Machine-learning estimates, not calculations

With ML-estimated r²SCAN+rVV10, we obtain for TiSb2(112) (I4/mcm)/MgF2(101) (P42/mnm) (remark: this method failed a lab check: work of separation) a work of interfacial separation of 0.61 J/m^2.
Calculations on Sc3InN(110) (Pm-3m)/In(101) (I4/mmm) with ML-estimated r²SCAN+rVV10 yield a work of interfacial separation of 1.85 J/m^2.
With ML-estimated r²SCAN+rVV10, we obtain for Li(110) (Im-3m)/TaSb2(10-1) (C2/m) a work of interfacial separation of 1.83 J/m^2.
Calculations on Fe(110) (Im-3m)/TaB(111) (Cmcm) with ML-estimated r²SCAN+rVV10 yield a work of interfacial separation of 4.39 J/m^2.
With ML-estimated r²SCAN+rVV10, we obtain for Ti2AlC(0001) (P63/mmc)/HfO2(101) (P42/nmc) (remark: this method failed a lab check: work of separation) a work of interfacial separation of 2.5 J/m^2.
With ML-estimated r²SCAN+rVV10, we obtain for P6/mmm LaZn5(11-21) on I41/amd Sn(100) a work of interfacial separation of 1.71 J/m^2.
With ML-estimated r²SCAN+rVV10, we obtain for NbO(100) (Pm-3m)/In(101) (I4/mmm) a work of interfacial separation of 2.28 J/m^2.
With ML-estimated r²SCAN+rVV10, we obtain for Na(110) (Im-3m)/VRh3(111) (Pm-3m) a work of interfacial separation of 1.63 J/m^2.
With ML-estimated r²SCAN+rVV10, we obtain for Ni3B(010) (Pnma)/Cu(100) (Fm-3m) a work of interfacial separation of 4.21 J/m^2.
With ML-estimated r²SCAN+rVV10, we obtain for In(101) on RuO2(101) (rutile structure) (remark: this method has passed no lab check, and failed one on pairs that react) a work of separation (WoS) of 1.58 J/m^2.
Calculations on LaS(100) (Fm-3m)/Hf5Ge3(10-10) (P63/mcm) with ML-estimated r²SCAN+rVV10 yield a work of interfacial separation of 2.02 J/m^2.
Calculations on the TiSi2(111) (C54 type)–Be(0001) interface with ML-estimated r²SCAN+rVV10 (remark: this method has passed no lab check, and failed one on pairs that react) yield a work of separation (WoS) of 1.94 J/m^2.
Calculations on LaCuO2(01-12) (R-3m)/MgB4(101) (Pnma) with ML-estimated r²SCAN+rVV10 yield a work of interfacial separation of 1.61 J/m^2.
With ML-estimated r²SCAN+rVV10, we obtain for Fm-3m CoSi2(110) on Pm-3m TiRe(100) a work of interfacial separation of 4.99 J/m^2.
With ML-estimated r²SCAN+rVV10, we obtain for P63/mmc Mg(10-10) on Pnma Sr2Si(010) (remark: this method failed a lab check: work of separation) a work of interfacial separation of 1.16 J/m^2.
Calculations on Fd-3m LaNi2(100) on C2/m TaSb2(20-1) with ML-estimated r²SCAN+rVV10 yield a work of interfacial separation of 2.26 J/m^2.
With ML-estimated r²SCAN+rVV10, we obtain for Ti2GaC(0001) (P63/mmc)/ZnTe(110) (F-43m) (remark: this method failed a lab check: work of separation) a work of interfacial separation of 2.41 J/m^2.
With ML-estimated r²SCAN+rVV10, we obtain for Pm-3m Sc3InN(110) on Pm-3m TbZn(110) a work of interfacial separation of 2.22 J/m^2.
With ML-estimated r²SCAN+rVV10, we obtain for the Re-terminated rhenium diboride-type ReB2(0001)–Ni(111) interface (remark: this method has passed no lab check, and failed one on pairs that react) a work of separation (WoS) of 5.16 J/m^2.
Calculations on Mo3Ge(100) (Pm-3n)/SnTe(110) (Fm-3m) with ML-estimated r²SCAN+rVV10 (remark: this method failed a lab check: work of separation) yield a work of interfacial separation of 2.25 J/m^2.
With ML-estimated r²SCAN+rVV10, we obtain for Pmmn Cu3Sn(001) on P6/mmm LaCu2(0001) a work of interfacial separation of 2.26 J/m^2.
Calculations on CoGe2(110) (Cmce)/TbMg(111) (Pm-3m) with ML-estimated r²SCAN+rVV10 yield a work of interfacial separation of 2.96 J/m^2.
Calculations on Pd(100) (Fm-3m)/TaO2(110) (P42/mnm) with ML-estimated r²SCAN+rVV10 yield a work of interfacial separation of 2.1 J/m^2.
Calculations on Pm(0001) (P63/mmc)/SrCl2(111) (Fm-3m) with ML-estimated r²SCAN+rVV10 (remark: this method failed a lab check: work of separation) yield a work of interfacial separation of 0.54 J/m^2.